Q: What does an ML model of the study of a defect (r²SCAN, against HSE06's band edges) give for W on Nb's site in CaNbO4 (P-1) (remark: further charges may be stable)?
A: The formation energy of the defect with the Fermi level at mid-gap, under growth conditions that favour it is -0.45 eV.